# Machine-learning estimates for possibly hypothetical materials (not calculations)

Crystal	Theory	Mass density ρm [g/cm3]
amorphous Si35As15S50	an ML model of a learned potential	2.08
amorphous Si0.59Mg0.27Al0.14O1.66	an ML model of a learned potential	2.46
amorphous Se0.68Ga0.16As0.06Ge0.05Te0.05	an ML model of a learned potential	4.43
amorphous Ga64Al26Ti10 oxide	an ML model of a learned potential	3.98
amorphous Si9Ga8S83	an ML model of a learned potential	2.06
amorphous Se0.78Sb0.14Te0.08	an ML model of a learned potential	4.70
amorphous Si0.76Ta0.13Al0.11O2.01	an ML model of a learned potential	2.85
amorphous Se0.48As0.26S0.16Si0.1	an ML model of a learned potential	3.54
amorphous Si0.77Ta0.23O2.12	an ML model of a learned potential	3.31
amorphous silicon lanthanum oxynitride (La/(Si+La) = 0.29, N/(N+O) = 0.2)	an ML model of a learned potential	3.79
amorphous Si0.54Y0.26Mg0.11La0.09O1.72	an ML model of a learned potential	3.60
amorphous Sb39As16Ge7Se23Te15	an ML model of a learned potential	5.48
amorphous Te0.63Se0.17Ge0.15Sb0.05	an ML model of a learned potential	5.26
amorphous Sr0.51Si0.34La0.15O1.42	an ML model of a learned potential	4.23
amorphous Ti53Si44Y3 oxide	an ML model of a learned potential	3.16
amorphous S0.5As0.2Ge0.15Ga0.15	an ML model of a learned potential	3.46
amorphous Te0.47Ge0.27Si0.26	an ML model of a learned potential	4.61
amorphous La66Si34 oxynitride with 17% N	an ML model of a learned potential	5.31
amorphous Y0.48Si0.33Mg0.19O1.57	an ML model of a learned potential	4.04
amorphous As77Sc19Al4 oxynitride with 40% N	an ML model of a learned potential	4.13
amorphous Si13Sb22Ge9Te56	an ML model of a learned potential	5.21
amorphous Si0.57La0.38Ti0.05O1.81	an ML model of a learned potential	4.00
amorphous Se0.59As0.17Te0.14Sb0.1	an ML model of a learned potential	4.75
amorphous Ta39Ti34As27 oxide	an ML model of a learned potential	5.05